At the ML-r2SCAN+rVV10 level, TePdSeS4O4 (C2/m) shows a me* of 1.07 mₑ.